- tetragonal Mn₂IrPt (space group No. 139): ML-DFT-r2SCAN bulk modulus 196 GPa
- amorphous Al55Si34La11 oxide: an ML model of a learned potential density 3.1 g/cm³